Estimated by a model fitted to DFT

* Ti₃InN(100) [Pm-3m]/Ta₂C(0001) [P-3m1]: surrogate r²SCAN+rVV10 work of separation W_sep 4.16 J/m2
* P4/mbm Mo3B2(201) on P213 FeSi(110): surrogate r²SCAN+rVV10 (remark: this method failed a lab check: work of separation) work of separation W_sep 4.36 J/m2
* BaNb₄O₆(001) [P4/mmm]/InN(11-20) [P6₃mc]: surrogate r²SCAN+rVV10 (remark: this method failed a lab check: work of separation) work of separation W_sep 2.05 J/m2
* Pb(001) on Ni2B(101) (CuAl2 structure): surrogate r²SCAN+rVV10 (remark: this method has passed no lab check, and failed one on pairs that react) work of separation W_sep 2.23 J/m2